| Compound | Space group | Case | Method | Result |
|---|---|---|---|---|
| rhombohedral Y2RuN6 | R-3m, no. 166 | - | ML-DFT-HSE06 | estimated bandgap energy 0.40 eV |
| orthorhombic Ga2Te3Pb2S | Pnma, no. 62 | Te diffusion via vacancies, ion charge: -2, path: the easiest | ML-r²SCAN+rVV10 on a learned potential's paths | migration energy 0.86 eV |